Estimated by a model fitted to DFT

Q: What does ML-estimated HSE06 give for the F_C-F_C complex in 4H-SiC [P63mc]?
A: The binding energy (Fermi level at mid-gap) is 0.93 eV.

Task: estimate the surrogate HSE06 result for Zr substituting for Y immediately neighbouring substitutional C on the O site in bixbyite Y2O3.
Answer: pair binding energy (C_O(+4) + Zr_Y(+1) → C_O–Zr_Y(+5)) -0.57 eV

Task: estimate the estimated HSE06 result for Ca on Ti's site next to interstitial Li in tetragonal SrTiO3.
Answer: neutral-state association energy 2.4 eV

Q: What does ML-predicted HSE06 give for a nearest-neighbor pair of Y substituting for Hf and Mn on the Hf site in baddeleyite-type HfO2?
A: The charge-conserving binding energy for Mn_Hf(+1) + Y_Hf(-1) → Mn_Hf–Y_Hf(0) is 0.43 eV.

Q: What does estimated HSE06 give for Ni substituting for Sn in the first coordination shell of one Sr atom in place of a host Sn atom in rutile SnO2?
A: The energy released by the reaction Ni_Sn(-1) + Sr_Sn(-2) → Ni_Sn–Sr_Sn(-3) is -0.27 eV.

Q: What does ML-estimated HSE06 give for the nearest-neighbour pair of the Ag-on-Mg substitution and one Na atom in place of a host Mg atom in rock-salt MgO?
A: The neutral-state association energy is 0.98 eV.

Q: What does ML-HSE06 give for the Na_Ca-C_i complex in fluorite CaF2?
A: The pair binding energy for a Fermi level at the conduction band's bottom is -0.42 eV.

Task: estimate the ML-HSE06 result for vanadium in an interstitial position complexed with Na in an interstitial position in zircon-type ZrSiO₄.
Answer: pairing energy (Naᵢ′ + vanadiumᵢ′ -> (Naᵢ–vanadiumᵢ)′′, energy released on pairing) 0.69 eV

Q: What does ML-estimated HSE06 give for S at a site normally held by O immediately neighbouring a single Ge atom replacing Al in alpha-Al2O3 [R-3c]?
A: The binding energy for all-neutral constituents is 0.73 eV.

Task: estimate the ML-HSE06 result for a single La atom replacing In directly beside the P_In substitutional defect in zinc-blende InP.
Answer: energy gain upon La_In(0) + P_In(+1) → La_In–P_In(+1) 0.29 eV

Task: estimate the estimated DFT-HSE06 result for interstitial C neighboring interstitial vanadium in diamond cubic Si.
Answer: binding energy (positive if they attract) (Fermi level at the valence band's top) 1.32 eV

Task: estimate the ML-estimated HSE06 result for a Cl interstitial beside Mn replacing a Ga atom in wurtzite GaN.
Answer: binding energy (positive if they attract) (Mn_Ga(-1) + Cl_i(+1) → Mn_Ga–Cl_i(0)) 1.33 eV

Task: estimate the estimated HSE06 result for Ca on In's site next to La on In's site in cubic In2O3.
Answer: charge-conserving binding energy for Ca_In(0) + La_In(0) → Ca_In–La_In(0) 0.34 eV

Q: What does ML-predicted HSE06 give for substitutional Ge on the Si sublattice next to W on the Si site in zircon-type HfSiO4?
A: The binding energy (positive if they attract) (Ge_Si(0) + W_Si(+1) → Ge_Si–W_Si(+1)) is -0.04 eV.

Task: estimate the ML-predicted HSE06 result for the La_Ge-Ti_Ge complex in quartz-type GeO2.
Answer: binding energy for E_F pinned at the conduction band's bottom 0.17 eV

Q: What does ML-HSE06 give for carbon substituting for titanium next to nitrogen in place of one oxygen atom in anatase TiO2 [I41/amd]?
A: The binding energy at E_F = the host's own trapped hole's level is 2.11 eV.

Q: What does ML-predicted HSE06 give for a complex of Ge on the Zn sublattice and the Si_Zn substitutional defect at nearest-neighbour separation in cubic ZnS?
A: The binding energy (positive if they attract) (Ge_Zn(0) + Si_Zn(0) → Ge_Zn–Si_Zn(0)) is 0.45 eV.

Task: estimate the surrogate HSE06 result for the In-on-Ge substitution in the first coordination shell of the Ag-on-Ge substitution in diamond-cubic Ge.
Answer: binding energy at E_F = mid-gap 0.42 eV

Q: What does ML-HSE06 give for the nearest-neighbour pair of one Zr atom in place of a host B atom and Be occupying one B site in cubic BN?
A: The E_B (neutral) is 5.57 eV.

Task: estimate the ML-predicted HSE06 result for the Li_Ga substitutional defect and a single Mn interstitial side by side in zinc-blende GaSb.
Answer: neutral complex dissociation energy 1.87 eV

Task: estimate the estimated HSE06 result for the nearest-neighbour pair of Li at a site normally held by Cu and In substituting for Cu in cuprite Cu2O.
Answer: binding energy, neutral complex from neutral partners 0.07 eV

Q: What does ML-estimated HSE06 give for chlorine at an oxygen site paired with a carbon interstitial in wurtzite BeO?
A: The binding energy (positive if they attract) (Fermi level at mid-gap) is 0.64 eV.

Task: estimate the surrogate HSE06 result for the Sn_La-V_O pair in hexagonal La2O3.
Answer: E_B (neutral) 1.87 eV

Q: What does estimated HSE06 give for a complex of Ca in place of one Ga atom and a Sc atom occupying a Ga site in monoclinic Ga2O3?
A: The binding energy (positive if they attract) (Ca_Ga(+1) + Sc_Ga(0) → Ca_Ga–Sc_Ga(+1)) is 0.15 eV.

Q: What does surrogate HSE06 give for the Ge_Zr substitutional defect with Ca occupying one Zr site as its nearest neighbour in HfZrO4 [Pc] (an ordered alloy)?
A: The binding energy for Ca_Zr(0) + Ge_Zr(0) → Ca_Zr–Ge_Zr(0) is 0.84 eV.

Task: estimate the estimated HSE06 result for a nearest-neighbor pair of interstitial C and Y on the Si site in orthorhombic Si2N2O.
Answer: binding energy (positive if they attract) (Y_Si(0) + C_i(+1) → Y_Si–C_i(+1)) 2.21 eV

Task: estimate the ML-estimated HSE06 result for substitutional Hf on the Zn site next to a single Fe atom replacing Zn in InGaZnO4 [P2/m] (an ordered alloy).
Answer: binding energy in the neutral charge state 0.22 eV

Q: What does surrogate HSE06 give for a Hf atom occupying a Zn site paired with Sc replacing a Zn atom in ZnTe [F-43m]?
A: The defect-pair binding energy for Hf_Zn(+2) + Sc_Zn(+1) → Hf_Zn–Sc_Zn(+3) is -0.46 eV.

Q: What does ML-predicted HSE06 give for an extra C atom between lattice sites with F at an interstitial site as its nearest neighbour in zinc-blende SiGe (an ordered alloy)?
A: The binding energy (positive if they attract) (C_i(+1) + F_i(-1) → C_i–F_i(0)) is 1.25 eV.

Task: estimate the estimated HSE06 result for a complex of a Li interstitial and an extra, interstitial Na atom in β-Si3N4.
Answer: binding energy (attraction positive) for Li_i(-1) + Na_i(-1) → Li_i–Na_i(-2) 0.23 eV

Task: estimate the ML-HSE06 result for a nearest-neighbor pair of a F atom occupying an As site and B replacing a Ga atom in zinc-blende GaAs.
Answer: binding energy evaluated at mid-gap 0.35 eV

Q: What does ML-HSE06 give for a nearest-neighbor pair of interstitial Na and Bi substituting for C in diamond?
A: The binding energy at E_F = mid-gap is -0.21 eV.